{"compound": "AlAsO4(01-12)/Sr2B2O5(001) interface", "method": "ML-r2SCAN+rVV10 with HSE06 band edges", "valence-band edge of AlAsO4 above that of Sr2B2O5 [eV]": -1.4}